Surrogate-model predictions

* MoB2(10−14)/Ir(001) interface: estimated r²SCAN+rVV10 (remark: this method has passed no lab check, and failed one on pairs that react) work of interfacial separation per unit area 4.92 J m⁻²
* P63/mcm Y5Ge3(10-10)/P4/mmm BaNb4O6(001) interface: estimated r²SCAN+rVV10 interface separation energy 2.21 J m⁻²
* CaSnO3(001)/Ag(001) interface: estimated r²SCAN+rVV10 (remark: this method failed a lab check: a work of adhesion's change between two substrates) work of interfacial separation per unit area 1.04 J m⁻²
* P4/mmm CuAu(101) on P42/mnm MgF2(100): estimated r²SCAN+rVV10 (remark: this method failed a lab check: work of separation) interface separation energy 0.6 J m⁻²
* P63/mmc InSe(0001)/Pbcm PbO(100) interface: estimated r²SCAN+rVV10 interface separation energy 0.27 J m⁻²
* P63/mmc MnBi(10-10)/I4/mmm Ba3In2O6(001) interface: estimated r²SCAN+rVV10 (remark: this method failed a lab check: work of separation) interface separation energy 0.52 J m⁻²
* MgCO3(10−14)/Ir(111) interface: estimated r²SCAN+rVV10 (remark: this method failed a lab check: a work of adhesion's change between two substrates) work of interfacial separation per unit area 0.59 J m⁻²
* Pnma Fe3C(010)/Pnma GdAlO3(100) interface: estimated r²SCAN+rVV10 (remark: this method failed a lab check: work of separation) interface separation energy 2.07 J m⁻²
* Li(110) on NbC(001) (rock salt structure): estimated r²SCAN+rVV10 (remark: this method has passed no lab check, and failed one on pairs that react) work of interfacial separation per unit area 1.74 J m⁻²
* R-3c GaF3(10-14)/P-3m1 Ba3MgNb2O9(11-20) interface: estimated r²SCAN+rVV10 interface separation energy 1.95 J m⁻²
* Pnnm RuAs2(010)/R-3m NaRhO2(0001) interface: estimated r²SCAN+rVV10 interface separation energy 0.88 J m⁻²
* P63/mmc Cd(0001)/Fm-3m Cu(110) interface: estimated r²SCAN+rVV10 interface separation energy 2.26 J m⁻²
* P6/mmm YGa2(0001)/R-3 Y6WO12(10-11) interface: estimated r²SCAN+rVV10 (remark: this method failed a lab check: work of separation) interface separation energy 1.9 J m⁻²
* Pmmn CrSBr(001)/Aea2 Si2CN4(100) interface: estimated r²SCAN+rVV10 interface separation energy 0.24 J m⁻²
* P42/mnm CoF2(101)/I4122 CdAs2(110) interface: estimated r²SCAN+rVV10 interface separation energy 0.69 J m⁻²
* P6/mmm TaB2(10-11)/R-3m RbTmO2(0001) interface: estimated r²SCAN+rVV10 (remark: this method failed a lab check: work of separation) interface separation energy 0.36 J m⁻²
* Ni2B(112)/Al(111) interface: estimated r²SCAN+rVV10 (remark: this method has passed no lab check, and failed one on pairs that react) work of interfacial separation per unit area 4.05 J m⁻²
* P4/mmm MnIr(110)/P4/mbm V3B2(100) interface: estimated r²SCAN+rVV10 interface separation energy 5.2 J m⁻²
* Fm-3m PrH2(110)/Fd-3m MgAl2O4(100) interface: estimated r²SCAN+rVV10 (remark: this method failed a lab check: work of separation) interface separation energy 1.92 J m⁻²
* R-3m Sb(0001)/Pm-3m PrMg(110) interface: estimated r²SCAN+rVV10 interface separation energy 1.24 J m⁻²
* Cmcm YGe3(010)/R-3m Ba3As2O8(01-12) interface: estimated r²SCAN+rVV10 (remark: this method failed a lab check: work of separation) interface separation energy 1.08 J m⁻²
* P63/mmc Pt2B(0001)/I-42d AgGaS2(103) interface: estimated r²SCAN+rVV10 (remark: this method failed a lab check: work of separation) interface separation energy 1.77 J m⁻²
* Pt(001) on Sc2Si2O7(110) (thortveitite structure): estimated r²SCAN+rVV10 (remark: this method failed a lab check: a work of adhesion's change between two substrates) work of interfacial separation per unit area 0.95 J m⁻²
* Fm-3m Ir(100)/P63mc CdS(11-20) interface: estimated r²SCAN+rVV10 (remark: this method failed a lab check: work of separation) interface separation energy 2.08 J m⁻²
* Ag(001) on LaAlO3(10−14) (rhombohedral perovskite structure): estimated r²SCAN+rVV10 (remark: this method failed a lab check: a work of adhesion's change between two substrates) work of interfacial separation per unit area 0.81 J m⁻²
* P-3m1 La2O2Se(0001)/P4/nmm LaOF(101) interface: estimated r²SCAN+rVV10 interface separation energy 1.75 J m⁻²
* C2/m SrBi2O4(100)/I-42m Cu2ZnGeS4(110) interface: estimated r²SCAN+rVV10 interface separation energy 0.33 J m⁻²
* P-3m1 BaMg2As2(0001)/R-3m Sb2Te3(0001) interface: estimated r²SCAN+rVV10 interface separation energy 0.55 J m⁻²
* C2/m Nb2Se(001)/Fm-3m K2SnCl6(100) interface: estimated r²SCAN+rVV10 (remark: this method failed a lab check: work of separation) interface separation energy 0.4 J m⁻²
* Pm-3m YPt3(111)/Pm-3m FeNi3(111) interface: estimated r²SCAN+rVV10 interface separation energy 3.58 J m⁻²
* Pm-3m ScRh3(111)/P42/mnm SnO2(101) interface: estimated r²SCAN+rVV10 (remark: this method failed a lab check: work of separation) interface separation energy 2.78 J m⁻²
* Pnma Ni2Si(001)/P-3m1 SrZn2P2(0001) interface: estimated r²SCAN+rVV10 (remark: this method failed a lab check: work of separation) interface separation energy 2 J m⁻²